Machine-learning estimates, not calculations

Crystal & Theory & Remark & Result \\
\hline
Pm-3m ScPt3(100)/Pmmn Ag3Sn(100) & ML-r2SCAN+rVV10 & - & work per unit area to separate the interface into two free surfaces 2.94 J/m2 \\
Pm-3m ThRh3(110)/I4/mmm Dy2O2Te(103) & ML-r2SCAN+rVV10 & this method failed a lab check: work of separation & work per unit area to separate the interface into two free surfaces 2.06 J/m2 \\
F-43m BeSe(111)A/P2/c YTaO4(001) & ML-r2SCAN+rVV10 & - & work per unit area to separate the interface into two free surfaces 1.08 J/m2 \\
Fm-3m BaF2(110)/I-43m Li3NbO4(110) & ML-r2SCAN+rVV10 & - & work per unit area to separate the interface into two free surfaces 0.84 J/m2 \\
Os(0001) on B-ended MgB2(10−14) (aluminium diboride structure) & ML-r2SCAN+rVV10 & this method has passed no lab check, and failed one on pairs that react & reversible work per unit area to separate the interface into two free surfaces 3.56 J/m2 \\
F-43m BeSe(110) on I-42d AgGaTe2(110) & ML-r2SCAN+rVV10 & - & work per unit area to separate the interface into two free surfaces 0.21 J/m2 \\
P6/mmm YCu5(10-10) on Pnma IrSi(101) & ML-r2SCAN+rVV10 & - & work per unit area to separate the interface into two free surfaces 3.2 J/m2 \\
Cmce Ga(100) on P63/mcm Ta5N6(0001) & ML-r2SCAN+rVV10 & - & work per unit area to separate the interface into two free surfaces 2.32 J/m2 \\
Pm-3m TiIr3(100) on Fd-3m Si(100) & ML-r2SCAN+rVV10 & this method failed a lab check: work of separation & work per unit area to separate the interface into two free surfaces 5.86 J/m2 \\
Fd-3m Ge(111)/Pm-3m TlBr(110) & ML-r2SCAN+rVV10 & - & work per unit area to separate the interface into two free surfaces 0.68 J/m2 \\
P-3m1 Ni2In3(10-10) on Pnma ZrGe(010) & ML-r2SCAN+rVV10 & - & work per unit area to separate the interface into two free surfaces 2.45 J/m2 \\
I4/mcm Mo2B(001)/P-4m2 InGaP2(001) [zincblende (100)] & ML-r2SCAN+rVV10 & this method failed a lab check: work of separation & work per unit area to separate the interface into two free surfaces 3.6 J/m2 \\